ML estimates for real and hypothetical materials (not simulated directly)

crystalline Ti$_3$ZrN$_4$/amorphous HfO$_2$ interface, interfacial oxygen 4.5 nm⁻² / ML-r2SCAN (remark: a learned potential made the glass) / W$_{sep}$ (unrelaxed) 4.59 J m⁻²
Sr$_3$Al$_2$As$_4$ [Pnma, No. 62], (011) face, from the bulk band edges / ML-HSE06 / ionization potential 3.67 eV